Estimates, from a fitted model

compound | ML-estimated c lattice parameter [nm]
CaSi0.92Cr0.08F6 (R-3, No. 148) is 1.693
Gd0.14Y0.86PtMg (P-62m, No. 189) is 0.517
I4/mmm CeZn12 is 0.765
P6/mmm CeGaBr4 is 0.823
I41/amd Li2RhSn2 is 0.835
TaHoSe4 (I4_1/acd, No. 142) is 1.132
CLi2O2Yb2 (P-3m1, No. 164) is 0.918
NiLa2Ge3 (P6/mmm, No. 191) is 0.680